ML-r2SCAN gives Ga₁₅Ge₂Mo₃W₉ (space group I4/mmm, no. 139) a cohesive energy of 4.73 eV/atom.
ML-r2SCAN predicts that a SrCo₂Sn₂(001) slab (space group C2/m, no. 12) has a tensile surface stress averaged over directions of 0.43 N/m.
ML-r2SCAN gives Ra₈Y₄CuW₃O₂₄ (space group I4/mmm, no. 139) an estimated gap slope with log volume of 2.57 eV.
ML-r²SCAN+U gives CaTaMnP3O12 (space group P-1) a highest phonon frequency of 1272 cm-1.